{"formula": "amorphous Ta42Si39Al19 oxynitride with 15% N", "xc": "ML-r2SCAN+rVV10", "remark": "a learned potential made the glass", "energy of formation from the elements [eV atom⁻¹]": -2.70}
{"formula": "Zr2InGa8Te5(021)", "sg": "Cmmm", "xc": "ML-r2SCAN+rVV10", "specific surface energy [J m-2]": 0.46}
{"formula": "AlGaN2(0001) contacted by Ni", "xc": "ML-r2SCAN with HSE06 band edges", "remark": "this method failed a lab check", "electron injection barrier [eV]": 2.37}
{"formula": "amorphous Al33Sr33Si19Ta15 oxide", "xc": "an ML model of a learned potential", "density ρ [g/cm³]": 4.23}
{"formula": "Zr12Sc3Cu3Ni3Sn", "sg": "Cm", "xc": "ML-DFT (r2SCAN)", "shear modulus of elasticity [GPa]": 37.5}
{"formula": "amorphous Sc0.6Si0.4O1.7 on a 4H-SiC substrate", "xc": "ML-r2SCAN with hybrid band edges", "remark": "a learned potential made the glass; this method failed a lab check", "electron tunneling barrier [eV]": 1.55}
{"formula": "Co4Al2CAs", "sg": "P4mm", "xc": "ML-DFT (r2SCAN)", "shear modulus of elasticity [GPa]": 76}
{"formula": "melt-quenched amorphous (HfO2)0.734(P2O5)0.16(BaO)0.083(Na2O)0.024", "xc": "ML-DFT (r2SCAN)", "remark": "a learned potential made the glass", "DC dielectric constant": 12.1}
{"formula": "V4SiN8", "sg": "F-43m", "xc": "ML-DFT (r2SCAN)", "K0 [GPa]": 228}
{"formula": "Rb2LiZn2F7", "sg": "I4/mmm", "xc": "ML-DFT (r2SCAN)", "ΔEf [eV atom⁻¹]": -2.84}
{"formula": "NbPGaC", "sg": "P-3m1", "xc": "ML-DFT (r2SCAN)", "plasma frequency [eV]": 3.27}
{"formula": "HfMg8Al32N34", "sg": "R-3m", "xc": "ML-DFT (r2SCAN)", "shear modulus of elasticity [GPa]": 128}
{"formula": "MoO2(001) (P42/mnm) grown on BiFeO3(11-20) (R3c)", "xc": "ML-r2SCAN+rVV10", "remark": "this method failed a lab check", "separation work [J m-2]": 2.15}
{"formula": "In0.5625Al0.375Ga0.0625As/In0.125Al0.4375Ga0.4375As on GaAs0.625Sb0.375(001)", "xc": "ML-HSE06 with spin–orbit coupling", "remark": "this method failed a lab check", "conduction-band offset (second layer minus the first layer) [eV]": 0.26}
{"formula": "La2Zr2O7(110) (Fd-3m) covered by Ta(110) (Im-3m)", "xc": "ML-r2SCAN+rVV10 with HSE06 band edges", "remark": "this method failed a lab check", "electron injection barrier [eV]": 1.51}
{"formula": "Al0.5625Ga0.4375N–In0.125Al0.75Ga0.125N heterointerface, (0001) orientation, at the in-plane lattice constant of Mg0.1875Zn0.8125O", "xc": "ML-HSE06 with spin–orbit coupling", "remark": "this method failed a lab check", "conduction-band offset (second layer minus the first layer) [eV]": -0.12}